Estimated by a model fitted to DFT

Formula	Space group	System	Theory	Remark	Result
monoclinic ZrO2	-	one Na atom in an interstitial position next to a single In atom replacing Zr	estimated HSE06	shallow levels aren't counted	transition level above valence band (+1/0) 0.39 eV
Sc2O3	Ia-3	N migration by the interstitial mechanism, bixbyite, charge -1	ML-r2SCAN	-	migration energy 1.66 eV
polar orthorhombic HfO2	-	N substituting for O paired with a missing Hf atom	ML-predicted HSE06	shallow levels aren't counted	(0/-1) level measured from the valence band maximum 2.5 eV
2H-MoS2	-	nearest-neighbor pair of a Li interstitial and a K atom at an interstitial site	ML-predicted HSE06	-	binding energy of the pair in charge state +2 -0.32 eV
anatase TiO2	-	+2 state of interstitially diffusing Cr	surrogate HSE06	-	rate-limiting migration barrier 1.11 eV
InGaZnO4	P2/m	complex of magnesium replacing an indium atom and phosphorus replacing an oxygen atom, an ordered alloy	ML-HSE06	shallow levels aren't counted	thermodynamic +2/0 level above the valence band 1.99 eV
β-Si3N4	-	substitutional Cd on the Si site and Zr on the Si sublattice side by side	surrogate HSE06	-	binding energy associated with Cd_Si(0) + Zr_Si(0) → Cd_Si–Zr_Si(0) 0.36 eV
CaF2	Fm-3m	nearest-neighbor pair of sulfur in place of one fluorine atom and oxygen in place of one fluorine atom	surrogate HSE06	-	complex binding energy, O_F(+2) + S_F(+3) → O_F–S_F(+5) 0.41 eV
ZnSe	F-43m	Zr_Zn–V_Zn complex, q = 0, zinc-blende	estimated HSE06	-	migration barrier 1.63 eV
β-Ga2O3	-	W on Ga's site next to a vacancy of O	ML-HSE06	-	reaction energy gain for W_Ga(+1) + v_O(0) → W_Ga–v_O(+1) 0.29 eV
Cu2O	Pn-3m	bromine migration by the interstitial mechanism, cuprite, charge -1	ML-estimated r2SCAN	-	migration energy 0.24 eV
wurtzite GaN	-	Ge substituting for Ga next to the I-on-N substitution	surrogate HSE06	-	binding energy of the pair in charge state +1 0.36 eV
4H-SiC	-	interstitial lithium beside chlorine on the carbon site	surrogate HSE06	-	energy gain upon Cl_C(+1) + Li_i(+1) → Cl_C–Li_i(+2) 0.86 eV
wurtzite AlN	-	complex of substitutional Mn on the Al sublattice and a V_N vacancy	surrogate HSE06	shallow levels aren't counted	(+3/+2) level measured from the valence band maximum 0.49 eV
rutile GeO2	P42/mnm	La-on-Ge substitution directly beside Ga at a site normally held by O	ML-estimated HSE06	-	binding energy (positive if they attract) (Ga_O(+3) + La_Ge(-1) → Ga_O–La_Ge(+2)) 2.34 eV
ZnO	P63mc	interstitial zirconium diffusion, wurtzite, charge +2	ML-r2SCAN	-	migration barrier 1.25 eV